Properties predicted by machine learning for known or invented materials (not simulated directly).

| compound | symmetry | functional | interband ε<sub>2</sub> at 1 eV |
|---|---|---|---|
| SrMg<sub>8</sub>N<sub>4</sub> | I4/mmm, tetragonal | ML-r²SCAN | 8 |
| SrLa3Ge8Ru4 | P3m1 | ML-r²SCAN | 24 |
| La<sub>6</sub>Ir<sub>2</sub>Al | Immm, orthorhombic | ML-r²SCAN | 44 |
| Hf<sub>18</sub>In<sub>4</sub>Ag<sub>6</sub>SnRh<sub>3</sub> | Pm, monoclinic | ML-r²SCAN | 37 |
| Sr<sub>2</sub>Zn<sub>3</sub> | P1, triclinic | ML-r²SCAN | 37 |
| In<sub>5</sub>P<sub>4</sub>Sb | P4/mmm, tetragonal | ML-r²SCAN | 7 |
| Y2Ni3PdP4 | P-4m2 | ML-r²SCAN | 31 |
| Mg<sub>6</sub>Ag<sub>5</sub>Sn | Pmmm, orthorhombic | ML-r²SCAN | 45 |